Machine-learning estimates, not calculations

At the estimated r²SCAN+rVV10 level, a film of orthorhombic Nb3B4(001) on tetragonal ZrO2(001) (remark: this method failed a lab check: work of separation) shows a work of separation of 2.48 J/m².
According to estimated r²SCAN+rVV10, a film of cubic Fe(100) on tetragonal IrO2(101) has a work of separation of 3.96 J/m².
At the estimated r²SCAN+rVV10 level, a film of orthorhombic ZrSi2(010) on monoclinic Nb2Se3(10-1) shows a work of separation of 1.88 J/m².
According to estimated r²SCAN+rVV10, a film of hexagonal RhTe(10-10) on cubic HoRh(110) has a work of separation of 2.23 J/m².
At the estimated r²SCAN+rVV10 level, Pm-3m MgAu(100) on P213 CoSi(111) shows a work of separation of 2.99 J/m².
According to estimated r²SCAN+rVV10, I4/mcm Mo5Si3(101) on P63/mmc Nb2GaC(0001) has a work of separation of 4.75 J/m².
According to estimated r²SCAN+rVV10, a film of cubic SrTl(110) on tetragonal MgSiAs2(001) (remark: this method failed a lab check: work of separation) has a work of separation of 1.35 J/m².
According to estimated r²SCAN+rVV10, a film of cubic DyH2(111) on tetragonal Cu2HgSiTe4(103) (remark: this method failed a lab check: work of separation) has a work of separation of 1.23 J/m².
According to estimated r²SCAN+rVV10, P6/mmm LaCu2(10-11) on Cmcm CaAg(010) has a work of separation of 1.36 J/m².
At the estimated r²SCAN+rVV10 level, a film of tetragonal CoPt(101) on rhombohedral Sr2NBr(0001) (remark: this method failed a lab check: work of separation) shows a work of separation of 0.37 J/m².
According to estimated r²SCAN+rVV10, a film of cubic NiAl(111) on hexagonal Ti2AlN(0001) has a work of separation of 4.63 J/m².
According to estimated r²SCAN+rVV10, Pmn21 AgCu2PS4(010) on Fm-3m NaF(100) has a work of separation of 0.27 J/m².
At the estimated r²SCAN+rVV10 level, Fd-3m YNi2(110) on R-3m RbLuSe2(0001) (remark: this method failed a lab check: work of separation) shows a work of separation of 0.34 J/m².
At the estimated r²SCAN+rVV10 level, a film of rhombohedral Ni3C(01-12) on cubic MgAu(110) shows a work of separation of 3.07 J/m².
According to estimated r²SCAN+rVV10, a film of hexagonal Sm(0001) on rhombohedral RbTbSe2(11-20) (remark: this method failed a lab check: work of separation) has a work of separation of 1.41 J/m².
At the estimated r²SCAN+rVV10 level, a film of hexagonal Er(10-10) on tetragonal Ba2SnO4(001) (remark: this method failed a lab check: work of separation) shows a work of separation of 1.37 J/m².
At the estimated r²SCAN+rVV10 level, B-terminated TiB2(0001) covered by RuAl(110) (remark: this method has passed no lab check, and failed one on pairs that react) shows a work of separation of 4.98 J/m².
At the estimated r²SCAN+rVV10 level, a film of orthorhombic MoP2(010) on cubic YAg(100) shows a work of separation of 3.32 J/m².
At the estimated r²SCAN+rVV10 level, P63/mmc Ta4AlC3(0001) on P-3m1 Tm2O2S(0001) (remark: this method failed a lab check: work of separation) shows a work of separation of 2.41 J/m².
According to estimated r²SCAN+rVV10, a film of cubic Na(100) on cubic LaMg2(110) has a work of separation of 0.88 J/m².
According to estimated r²SCAN+rVV10, a film of cubic MgPd(110) on cubic TmAu(110) has a work of separation of 2.32 J/m².
According to estimated r²SCAN+rVV10, KBr(110) covered by Bi(0001) (remark: this method failed a lab check: a work of adhesion's change between two substrates) has a work of separation of 0.25 J/m².
According to estimated r²SCAN+rVV10, I-42d CuAlSe2(110) on Pm-3m TlCl(110) has a work of separation of 0.55 J/m².
At the estimated r²SCAN+rVV10 level, a film of cubic Cr(100) on tetragonal SnO2(101) (remark: this method failed a lab check: work of separation) shows a work of separation of 4.5 J/m².